F on S's site in RuPS (space group P21/c) was studied in ML-DFT-HSE06 (remark: further charges may be stable), where its E(+1/0) - E_VBM equals 0.42 eV.

Within ML-DFT-HSE06, Al on the As site in tetragonal Li3AlAs2 (lithium aluminum arsenide) (space group I-42d) (remark: further charges may be stable) is found to have an E(+1/0) - E_VBM of 0.46 eV.

Within ML-r2SCAN with HSE06 band edges, Eu on Mg's site in MgGeAs2 (space group I-42d) (remark: further charges may be stable) is found to have an E(+1/0) - E_VBM of 0.38 eV.

Al on the S site in monoclinic CuAl3TeS4 (space group C2) was studied in ML-DD-RSH-CAM (remark: further charges may be stable), where its E(+1/0) - E_VBM equals 1.77 eV.

Within ML-r2SCAN+rVV10 with HSE06 band edges, a Ba dopant on a K site in monoclinic RbK2BAs2 (space group C2/c) (remark: further charges may be stable) is found to have an E(+1/0) - E_VBM of 1.89 eV.

A native Ba interstitial in orthorhombic barium tungsten oxide (space group Imm2) was studied in ML-DD-RSH-CAM (remark: further charges may be stable), where its E(+1/0) - E_VBM equals 5.70 eV.

Within ML-DD-RSH-CAM, an O vacancy in orthorhombic Mg2NiO3 (magnesium nickel oxide) (space group Cmc21) (remark: further charges may be stable) is found to have an E(+1/0) - E_VBM of 3.38 eV.

A N dopant on an O site in orthorhombic CaZr2TeO8 (space group Cmmm) was studied in ML-DFT-HSE06 (remark: further charges may be stable), where its E(+1/0) - E_VBM equals 1.05 eV.

Within ML-DFT-HSE06, a vanadium vacancy in triclinic scandium orthovanadate (space group P-1) (remark: further charges may be stable) is found to have an E(+1/0) - E_VBM of 2.02 eV.

An O vacancy in triclinic Y4(Te4O10)(SO4)4 (space group P-1) was studied in ML-DD-RSH-CAM (remark: further charges may be stable), where its E(+1/0) - E_VBM equals 3.80 eV.

Within ML-DFT-HSE06, an Al dopant on a Ge site in orthorhombic LaRhGeO5 (space group Pbam) (remark: further charges may be stable) is found to have an E(+1/0) - E_VBM of 0.22 eV.

Nb on Hf's site in HfO2 (space group Pca21) was studied in ML-PBE0 (remark: further charges may be stable), where its E(+1/0) - E_VBM equals 3.83 eV.

Within ML-r2SCAN+rVV10 with HSE06 band edges, a Ge dopant on a S site in monoclinic BaTeS2 (space group Pm) (remark: further charges may be stable) is found to have an E(+1/0) - E_VBM of 0.58 eV.

Within ML-r2SCAN+rVV10 with HSE06 band edges, a Sn dopant on a Sb site in tetragonal Sr4SbAsO (space group I4mm) (remark: further charges may be stable) is found to have an E(+1/0) - E_VBM of 0.17 eV.

A F dopant on an O site in monoclinic TiSnO3 (titanium tin oxide) (space group P21/m) was studied in ML-r2SCAN+rVV10 with HSE06 band edges (remark: further charges may be stable), where its E(+1/0) - E_VBM equals 2.12 eV.

Within ML-DFT-HSE06, a P vacancy in monoclinic Cd2Sn2As3P (space group C2) (remark: further charges may be stable) is found to have an E(+1/0) - E_VBM of 0.42 eV.